Calculated results with some random noise added

With approximate HSE06, we obtain for a pair made of N replacing O and a H interstitial defect (N_O–H_i) in hafnia (Pca2_1) a complex binding energy (neutral pair from neutral constituents, > 0 is attractive) of 4.72 eV. With approximate HSE06, we obtain for a pair made of C replacing N and Si replacing Ga (C_N–Si_Ga) in wurtzite gallium nitride (P6_3mc) a complex binding energy ((C_N–Si_Ga)^0 formed from C_N^- + Si_Ga^+, > 0 is attractive) of 0.59 eV. Calculations on C on Si's site next to N on C's site in 4H-SiC (P63mc) with approximate HSE06 yield an E(0/-) - E_VBM of 2.61 eV. Calculations on a pair made of C replacing O and Ti replacing Ga (C_O–Ti_Ga) in monoclinic gallium(III) oxide with approximate HSE06 (remark: the host may rearrange around C_O–Ti_Ga(+5); C_O–Ti_Ga(+5) may not be converged) yield an E(5+/3+) - E_VBM of 2.03 eV. With approximate HSE06, we obtain for a pair made of Y replacing Zr and a H interstitial defect (Y_Zr–H_i) in zircon (ZrSiO4) a complex binding energy (EF = Ev + Eg/2, > 0 is attractive) of 0.54 eV. With approximate HSE06, we obtain for Au on Si's site next to S on Si's site in diamond cubic Si (Fd-3m) (remark: at or just beyond a band edge in HSE06) an E(2+/+) - E_VBM of 0.01 eV. With approximate HSE06, we obtain for a pair made of Ga replacing Si and Zr replacing Si (Ga_Si–Zr_Si) in α-quartz silica a complex binding energy ((Ga_Si–Zr_Si)^0 formed from Ga_Si^0 + Zr_Si^0, > 0 is attractive) of 0.19 eV. With approximate HSE06, we obtain for a pair made of Zn replacing Al and a Cu interstitial defect (Zn_Al–Cu_i) in alpha-aluminum oxide (R-3c) (remark: the host may rearrange around Zn_Al–Cu_i(-2); Zn_Al–Cu_i can rearrange into a lower defect) an E(0/2-) - E_VBM of 7.6 eV. Calculations on a pair made of Hf replacing Al and a H interstitial defect (Hf_Al–H_i) in wurtzite aluminum nitride (P6_3mc) with approximate HSE06 yield an E(0/-) - E_VBM of 5.53 eV. Calculations on Al on Zr's site next to interstitial H in HfZrO4 (Pc) (an ordered alloy) with approximate HSE06 yield a complex binding energy (EF = Ev + Eg/2, > 0 is attractive) of 0.52 eV. With approximate HSE06, we obtain for a pair made of a H interstitial defect and a H interstitial defect (H_i–H_i) in IGZO (P2/m) (ordered alloy phase) (remark: at or just beyond a band edge in HSE06) an E(2+/0) - E_VBM of 2.73 eV.